Zr3CoZn2 (P4/mmm) / ML-r²SCAN (remark: probably metallic, and in good metals electrons carry most of the heat) / minimum lattice thermal conductivity 0.8 W/(m K)
Ca4Al (I4/m) / ML-r²SCAN (remark: probably metallic, and in good metals electrons carry most of the heat) / minimum lattice thermal conductivity 0.55 W/(m K)
CaCoPdSb2 (P4/nmm) / ML-r²SCAN (remark: probably metallic, and in good metals electrons carry most of the heat) / minimum lattice thermal conductivity 0.59 W/(m K)
Ca2La4HfRu (P3) / ML-r²SCAN (remark: probably metallic, and in good metals electrons carry most of the heat) / minimum lattice thermal conductivity 0.31 W/(m K)
CrIr3Si2 (P6/mmm) / ML-r²SCAN (remark: probably metallic, and in good metals electrons carry most of the heat) / minimum lattice thermal conductivity 1.1 W/(m K)
Na2ScSeO4 (P63) / ML-r²SCAN / minimum lattice thermal conductivity 1.1 W/(m K)
HfZr2Cr (Immm) / ML-r²SCAN (remark: probably metallic, and in good metals electrons carry most of the heat) / minimum lattice thermal conductivity 0.67 W/(m K)
Rb6TiCr3F18 (P-1) / ML-r2SCAN+U / minimum lattice thermal conductivity 0.73 W/(m K)
Sr3RhCo (R3) / ML-r²SCAN (remark: probably metallic, and in good metals electrons carry most of the heat) / minimum lattice thermal conductivity 0.34 W/(m K)
Ba2TiO4 (I4/mmm) / ML-r²SCAN / minimum lattice thermal conductivity 1.1 W/(m K)
BaMgO2 (Pna21) / ML-r²SCAN / minimum lattice thermal conductivity 0.9 W/(m K)
YInPb2S5 (P6_3mc) / ML-r²SCAN / minimum lattice thermal conductivity 0.49 W/(m K)
MnAl2Ga14Pt7Rh8 (Cmcm) / ML-r²SCAN (remark: probably metallic, and in good metals electrons carry most of the heat) / minimum lattice thermal conductivity 0.8 W/(m K)
CaRu3 (P63/mmc) / ML-r²SCAN (remark: probably metallic, and in good metals electrons carry most of the heat) / minimum lattice thermal conductivity 0.80 W/(m K)
Au2SeO2 (R-3m) / ML-r2SCAN+rVV10 / minimum lattice thermal conductivity 0.45 W/(m K)
IrGeTe (Pbca) / ML-r²SCAN / minimum lattice thermal conductivity 0.80 W/(m K)
TaMoB (Pnma) / ML-r²SCAN (remark: probably metallic, and in good metals electrons carry most of the heat) / minimum lattice thermal conductivity 1.4 W/(m K)
Pt5B (P2_1/c) / ML-r²SCAN (remark: probably metallic, and in good metals electrons carry most of the heat) / minimum lattice thermal conductivity 0.63 W/(m K)
Sc6NbTe2 (P-62m) / ML-r²SCAN (remark: probably metallic, and in good metals electrons carry most of the heat) / minimum lattice thermal conductivity 0.73 W/(m K)
Ti4Mo3Cu (Pmmm) / ML-r²SCAN (remark: probably metallic, and in good metals electrons carry most of the heat) / minimum lattice thermal conductivity 1.0 W/(m K)
Ra2CaTe3O12 (P1) / ML-r²SCAN / minimum lattice thermal conductivity 0.82 W/(m K)
NbTc2Ge (Fm-3m) / ML-r²SCAN (remark: probably metallic, and in good metals electrons carry most of the heat) / minimum lattice thermal conductivity 1.2 W/(m K)
Au2Pt5 (C2/c) / ML-r²SCAN (remark: probably metallic, and in good metals electrons carry most of the heat) / minimum lattice thermal conductivity 0.56 W/(m K)
LaRuAgB2 (I-4m2) / ML-r²SCAN (remark: probably metallic, and in good metals electrons carry most of the heat) / minimum lattice thermal conductivity 0.9 W/(m K)